Estimates, from a fitted model

compound | ML-estimated melting point [K]
Tl2CuSe2O2 730
Re₃As₄ 1756
hexagonal NSi₂ (space group #180) 1645
Ge₂Sn 793
EuZn₂VO₆ 1500
RbGaTe2 1012
monoclinic KTiTeN (space group #14) 1301
AlAgCl₄ 470
Cs6CoW3S13 1042
Cd5Ga2Se8 (space group F-43m) 1318
TiNi₂Ge 1661
Zn6Cl2O5 1439
KRhS₂ 1371
Ti3Pt7 2027
Ga2Fe (space group Fm-3m) 1055
cubic Ba₆Ti₂₃ (space group #225) 1391